Estimates from a network trained on simulations for possibly hypothetical materials (not calculations).

| Compound | Symmetry | Case | Theory | Remark | Result |
|---|---|---|---|---|---|
| cubic In$_5$Fe$_5$Ni$_6$Pd$_4$ | Pa$\bar{3}$, No. 205 | - | ML-r²SCAN | - | bulk modulus B$_0$ 150 GPa |
| a-Si–C–O (41 at.% Si, 52 at.% C and 7 at.% O, density 2.699 g/cm³) | - | - | ML-r2SCAN+rVV10 | a learned potential made the glass | elastic modulus (E) 256 GPa |
| Cs5KIn2Bi2As2 | Cm | - | ML-r2SCAN+rVV10 | - | average LTC at 300 K excluding isotope scattering, from r2SCAN Boltzmann transport calculations 0.31 W m-1 K-1 |
| Y22Ga3Si3N5 | Pca21 | - | ML-r2SCAN, quasi-harmonic to first order | - | average linear CTE at 300 K (r2SCAN) 9 ppm/°C |
| NiZr/a-HfO$_2$ interface | - | - | ML-r²SCAN | a learned potential made the glass | ideal work of separation with unrelaxed surfaces 3.3 J/m² |
| HgZnTe (6.25% Hg)/MgSTe (56.25% Te) heterostructure, (001) orientation, at the in-plane lattice constant of ZnTe | - | - | ML-HSE06 + spin-orbit coupling | this method failed a lab check | conduction-band edge of MgS$_{0.4375}$Te$_{0.5625}$ above that of Hg$_{0.0625}$Zn$_{0.9375}$Te 0.2 eV |
| hexagonal Nb$_2$SnP | P6$_3$/mmc, No. 194 | - | an ML model of the bands' velocities (r2SCAN, with PBEsol's spin-orbit correction) | - | r2SCAN plasma frequency 3.9 eV |
| spinel MgSc$_2$S$_4$(110) grown on cubic ScPtSb(110) | - | - | ML-r2SCAN+rVV10 with HSE06 band edges | - | valence-band edge of MgSc$_2$S$_4$ above that of ScPtSb -2.5 eV |
| Sr$_{0.5}$Pb$_{0.5}$Zr$_{0.25}$Ti$_{0.75}$O$_3$/AgNb$_{0.25}$Sb$_{0.75}$O$_3$ heterostructure, (001) orientation, at the in-plane lattice constant of BaSnO$_3$ | - | - | an ML model of a dielectric-dependent hybrid + spin-orbit coupling | this method failed a lab check | valence-band edge of Sr$_{0.5}$Pb$_{0.5}$Zr$_{0.25}$Ti$_{0.75}$O$_3$ above that of AgNb$_{0.25}$Sb$_{0.75}$O$_3$ 0.3 eV |
| triclinic Mg$_2$Sc$_2$Se$_5$ | P$\bar{1}$, No. 2 | (011) face | ML-r2SCAN+rVV10 | - | ionization potential (IP) 5.9 eV |
| tetragonal ZrTaVO$_6$ | P4$_2$nm, No. 102 | - | ML-r2SCAN+U | - | m$_h$* 16 m0 |
| CuZn2InSe4 | I-42m | Cu on Zn's site, in the growth that favours it most | ML-r2SCAN with HSE06 band edges | further charges may be stable | defect formation energy at mid-gap 0.1 eV |